| formula | functional | electron barrier [eV] |
|---|---|---|
| film of Be(0001) on ThO2(111) (fluorite structure) | ML-r²SCAN+rVV10 with HSE06 band edges | 2.7 |